Compound & Symmetry & System & Method & Remark & Result \\
\hline
triclinic Cs$_{2}$Fe(SO$_{4}$)$_{2}$·2H$_{2}$O & P$\bar{1}$, #2 & - & ML-r²SCAN+U & without LO-TO splitting & highest phonon wavenumber at q = 0 (without LO–TO splitting) 3508 cm-1 \\
LuPO4 & I41/amd & - & ML-HSE & without LO-TO splitting & highest phonon wavenumber at q = 0 (without LO–TO splitting) 1086 cm-1 \\
3C-SiC(110)–NiZn interface & - & - & ML-r²SCAN with HSE06 band edges & this method failed a lab check & Schottky barrier Φ$_{n}$ 0.66 eV \\
face-centered cubic Ag & - & dilute solid solution of copper & ML-r²SCAN & - & solution energy referenced to the solute's elemental chemical potential 0.42 eV \\
W with Sc in solid solution (600 K) & - & - & ML-r²SCAN & - & free energy of solute segregation to grain boundaries -0.73 eV \\
β-(Al$_{x}$Ga$_{1-x}$)$_{2}$O$_{3}$ (x = 0.375)/β-Al$_{x}$In$_{1-x}$GaO$_{3}$ (x = 0.75) heterostructure, ($\bar{2}$01) orientation, at the in-plane lattice constant of β-Al$_{1.5}$In$_{0.5}$O$_{3}$ & - & - & an ML model of a dielectric-dependent hybrid + SOC & this method failed a lab check & electron barrier from β-Al$_{0.75}$Ga$_{1.25}$O$_{3}$ into β-Al$_{0.75}$In$_{0.25}$GaO$_{3}$ -0.03 eV \\
Ir2Ge3S & P21 & - & ML-HSEsol & - & estimated E$_{gap}$ 0.84 eV \\
monoclinic Ge1 O4 Sr3 & P2$_{1}$/m, #11 & - & ML-r²SCAN & - & high-frequency relative permittivity 3.88 \\
orthorhombic Ba2 Ga1 Sc1 Te5 & Cmc2$_{1}$, #36 & - & ML-r²SCAN+rVV10 & - & shear elastic modulus 18.2 GPa \\
orthorhombic Sc1 Si4 Zr3 & Pmmm, #47 & - & ML-r²SCAN & - & shear elastic modulus 82 GPa \\
Ba2Zn2As2O & P63/mmc & (11-23) surface, from the bulk band edges & ML-HSE & - & ionization potential (IP) 3.62 eV \\
AlGaAs$_{2}$(001)–Mg$_{2}$Y interface & - & - & ML-r²SCAN with HSE06 band edges & this method failed a lab check & Schottky barrier Φ$_{n}$ 0.56 eV \\
triclinic Bi1 O6 Y3 & P$\bar{1}$, #2 & - & ML-r²SCAN & without LO-TO splitting & highest phonon wavenumber at q = 0 (without LO–TO splitting) 604 cm-1 \\
BrH4VO(PO4)·H2O & P21 & - & ML-r²SCAN+U+rVV10 & - & hole effective mass 18.0 m_e \\
triclinic In2 Li2 O13 Si2 Te1 Ti1(001) surface & P1, #1 & - & ML-r²SCAN & - & surface energy 0.98 J m-2 \\
PbZn2SiN4 & Pmn21 & at 300 K & ML-r²SCAN & - & isotopically pure κ$_{ph}$ 24.9 W/m-K \\
tetragonal Fr1 Na2 S4 Sb1 & I$\bar{4}$2m, #121 & - & ML-r²SCAN and r²SCAN+rVV10 & - & high-frequency relative permittivity 3.78 \\
PrMg(111) [Pm$\bar{3}$m]/PbI$_{2}$(0001) [P6$_{3}$mc] [4H polytype] & - & - & ML-r²SCAN+rVV10 & this method failed a lab check & interfacial work of separation 1.11 J m-2 \\
monoclinic S6 W5 & P2$_{1}$/c, #14 & neutral vacant S site (VS), S-rich & ML-r²SCAN+rVV10 & - & E$_{f}$ 3.24 eV \\
orthorhombic C$_{3}$H$_{5}$NNb$_{2}$SZn & P2$_{1}$2$_{1}$2$_{1}$, #19 & neutral vacant N site (VN), N-rich & ML-r²SCAN+rVV10 & - & E$_{f}$ 3.34 eV \\
3C-SiC(110)–LaRh$_{3}$ interface & - & - & ML-r²SCAN & - & specific interface energy γ$_{i}$ 1.28 J m-2 \\
monoclinic As1 Fe3 O16 Y6 & P2$_{1}$/c, #14 & - & ML-r²SCAN+U & - & hole effective mass 4.7 m_e \\
orthorhombic Ba1 Fe2 Mg2 O6(001) surface & Cmcm, #63 & from the bulk band edges & ML-HSE & - & ionization potential (IP) 4.80 eV \\
monoclinic Ac1 O6 Sb1 Se1 & Cc, #9 & - & ML-r²SCAN+U & - & hole effective mass 5.1 m_e \\
1L-PtSe$_{2}$ supported on TiN(100) & - & - & ML-r²SCAN+rVV10 with HSE06 band edges & this method failed a lab check & Schottky barrier Φ$_{n}$ 0.49 eV \\
monoclinic Ga6 K2 Mg3 S6 Se12 & P2$_{1}$, #4 & - & ML-r²SCAN and r²SCAN+rVV10 & - & ε(0) 9.2 \\
tetragonal Al47 Sc16 W1 & I4/mmm, #139 & - & ML-r²SCAN & - & bulk elastic modulus 95 GPa \\
Nb3Cr2In & P-1 & (101) surface & an ML model of the study of adsorption in HSE06 (starting from r²SCAN's structures) & - & adsorption energy E$_{ads}$ of H at the HSE06 level -1.04 eV \\
Se$_{19}$Si$_{3}$Sr$_{13}$W$_{65}$ glass & - & - & ML-r²SCAN & a learned potential made the glass & static dielectric constant 16.2 \\
monoclinic O1 Te2 & C2/c, #15 & - & ML-r²SCAN+rVV10 & - & estimated E$_{gap}$ 0.07 eV \\
triclinic As2 S4 Sn1 & P$\bar{1}$, #2 & - & ML-r²SCAN+rVV10 & - & electron band mass 0.55 m_e \\
orthorhombic Al5 Be8 I1 N10 & Imma, #74 & N-on-Al antisite defect (NAl) & ML-HSE & further charges may be stable & trap level E$_{t}$ − E$_{v}$ (+/0) 1.71 eV \\